{"formula": "LaSbAs2", "sg": "Pm", "xc": "ML-r²SCAN+rVV10", "elastic stiffness C11 [GPa]": 106}
{"formula": "Ni3Cu6Al2Hf", "sg": "No. 123", "xc": "ML-r2SCAN meta-GGA", "elastic stiffness C11 [GPa]": 240}
{"formula": "Fe12Cd2Sr9Si4", "sg": "No. 43", "xc": "ML-r2SCAN meta-GGA", "elastic stiffness C11 [GPa]": 84}
{"formula": "Nb4TiZr7N9", "sg": "No. 35", "xc": "ML-r2SCAN meta-GGA", "elastic stiffness C11 [GPa]": 458}
{"formula": "Sn4U3", "sg": "No. 148", "xc": "ML-r2SCAN meta-GGA", "elastic stiffness C11 [GPa]": 105}
{"formula": "Al4ScGa5", "sg": "No. 123", "xc": "ML-r2SCAN meta-GGA", "elastic stiffness C11 [GPa]": 111}
{"formula": "HfNiLi4O6", "sg": "No. 5", "xc": "ML-r2SCAN meta-GGA", "elastic stiffness C11 [GPa]": 242}
{"formula": "AlAg3", "sg": "No. 63", "xc": "ML-r2SCAN meta-GGA", "elastic stiffness C11 [GPa]": 155}
{"formula": "In4MgCa5", "sg": "No. 123", "xc": "ML-r2SCAN meta-GGA", "elastic stiffness C11 [GPa]": 47}
{"formula": "Hf6MgSn", "sg": "Pm-3", "xc": "ML-r2SCAN meta-GGA", "elastic stiffness C11 [GPa]": 173}
{"formula": "GaInZnTeSe3", "sg": "No. 1", "xc": "ML-r²SCAN+rVV10", "elastic stiffness C11 [GPa]": 63}
{"formula": "Mg2ZnS3", "sg": "No. 9", "xc": "ML-r²SCAN+rVV10", "elastic stiffness C11 [GPa]": 104}
{"formula": "Au24Ga16Al15Y15", "sg": "No. 119", "xc": "ML-r2SCAN meta-GGA", "elastic stiffness C11 [GPa]": 159}
{"formula": "Zn2InGa", "sg": "P21/m", "xc": "ML-r2SCAN meta-GGA", "elastic stiffness C11 [GPa]": 91}
{"formula": "Li6ZrCd5Sn2Sb6", "sg": "I-42d", "xc": "ML-r²SCAN+rVV10 and r²SCAN", "elastic stiffness C11 [GPa]": 74}
{"formula": "Au2V", "sg": "Fd-3m", "xc": "ML-r2SCAN meta-GGA", "elastic stiffness C11 [GPa]": 188}
{"formula": "LiAl2CN2Br3", "sg": "No. 227", "xc": "ML-r2SCAN meta-GGA", "elastic stiffness C11 [GPa]": 101}
{"formula": "Al8Ni4Cu", "sg": "No. 139", "xc": "ML-r2SCAN meta-GGA", "elastic stiffness C11 [GPa]": 272}
{"formula": "Ga5PdNiLa", "sg": "No. 44", "xc": "ML-r2SCAN meta-GGA", "elastic stiffness C11 [GPa]": 155}
{"formula": "ThSiNiB6", "sg": "No. 1", "xc": "ML-r2SCAN meta-GGA", "elastic stiffness C11 [GPa]": 424}
{"formula": "Zn2IrSc3", "sg": "No. 65", "xc": "ML-r2SCAN meta-GGA", "elastic stiffness C11 [GPa]": 186}
{"formula": "Zn2MgS3", "sg": "No. 36", "xc": "ML-r²SCAN+rVV10", "elastic stiffness C11 [GPa]": 114}
{"formula": "CdCa3Cu2O6", "sg": "Cm", "xc": "ML-r²SCAN and HSE06", "elastic stiffness C11 [GPa]": 236}
{"formula": "Ti5CO4", "sg": "No. 166", "xc": "ML-r2SCAN meta-GGA", "elastic stiffness C11 [GPa]": 409}
{"formula": "Ni2Hf2C", "sg": "No. 166", "xc": "ML-r2SCAN meta-GGA", "elastic stiffness C11 [GPa]": 326}
{"formula": "Al7Ag2Hg7P7Se8", "sg": "P21/c", "xc": "ML-r²SCAN+rVV10", "elastic stiffness C11 [GPa]": 92}
{"formula": "Th2Ni2PdPt2Se8", "sg": "P-62m", "xc": "ML-r2SCAN meta-GGA", "elastic stiffness C11 [GPa]": 130}
{"formula": "BiYO3", "sg": "No. 148", "xc": "ML-r2SCAN meta-GGA", "elastic stiffness C11 [GPa]": 172}
{"formula": "ordered BaTiSn1.5Ge0.5O7", "sg": "No. 2", "xc": "ML-r2SCAN meta-GGA", "elastic stiffness C11 [GPa]": 195}
{"formula": "Ga4Au3RuBa2", "sg": "No. 115", "xc": "ML-r2SCAN meta-GGA", "elastic stiffness C11 [GPa]": 113}
{"formula": "Ag9Al6Zr2Mg9", "sg": "No. 2", "xc": "ML-r2SCAN meta-GGA", "elastic stiffness C11 [GPa]": 131}
{"formula": "Bi7La7TeSe", "sg": "No. 63", "xc": "ML-r2SCAN meta-GGA", "elastic stiffness C11 [GPa]": 99}